At the ML-r²SCAN level, trigonal Ba₄Na₂BeHgO₇ in P3̄m1 (remark: without LO-TO splitting) shows a highest Γ-point phonon frequency of 832 1/cm.
At the ML-r²SCAN level, one cobalt and one zirconium atom with their lattice sites swapped in cubic ZrCo₃C in Pm3̄m (charge: 0) shows an E_f (close antisite pair) of 3.28 eV.
At the ML-r2SCAN+U level, GdPaO3 in C2/c shows an average linear thermal expansion coefficient at 300 K of 7.6 ppm/K.
According to ML-HSE06 + spin-orbit coupling, the Hg₀.₄₃₇₅Cd₀.₅₆₂₅Te–Hg₀.₅Zn₀.₅Te heterointerface, (001) orientation, at the in-plane lattice constant of InAs (remark: this method failed a lab check) has a barrier height for electrons going from the first layer to the second layer of 0.20 eV.
At the ML-r²SCAN level, Zn-doped Ag at 850 K shows a free energy change per solute atom on segregation from the bulk to grain boundaries of -0.14 eV.
At the ML-r²SCAN level, amorphous HfO₂ with a Sc₃Zn overlayer (remark: a learned potential made the glass) shows an unrelaxed W_sep of 4.02 J/m^2.
According to ML-r2SCAN+rVV10, Re (0001) in contact with matlockite-structured BiOCl (001) (remark: this method failed a lab check) has a separation work of 0.56 J/m^2.
According to an ML model of a dielectric-dependent hybrid + spin-orbit coupling, the LaInO₃–PbZr₀.₇₅Hf₀.₂₅O₃ heterointerface, (001) orientation, at the in-plane lattice constant of LaScO₃ (remark: this method failed a lab check) has a barrier height for electrons going from the first layer to the second layer of -1.10 eV.
At the ML-r2SCAN+rVV10 level, non-crystalline Hf-Al-O-N (cation ratio Hf:Al = 52:48, N/(N+O) = 0.19) (remark: a learned potential made the glass) shows a gravimetric density of 7.11 g/cm^3.
At the ML-r2SCAN+rVV10 level, Ac2TeSe2 in Immm shows an effective mass of electrons of 0.48 mₑ.
According to ML-r²SCAN, monoclinic Mg₈CuAg₂ in C2/m has an enthalpy of formation of -0.07 eV atom⁻¹.
According to ML-r²SCAN, non-crystalline SiMgAlOx (Si:Mg:Al = 44:31:25) (remark: a learned potential made the glass) has a DC dielectric constant of 6.71.